Approximate values from a learned model for known or invented materials (not simulated directly).

With ML-HSE, we obtain for a missing O atom in monoclinic YMo2ScO9 (C2/c) (remark: further charges may be stable) a charge-state transition level (0/-) referenced to the VBM of 4.57 eV.
With ML-HSE, we obtain for Al incorporated on the Zn sublattice in monoclinic ZnBe2Se3 (Cc) (remark: further charges may be stable) a charge-state transition level (0/-) referenced to the VBM of 3.29 eV.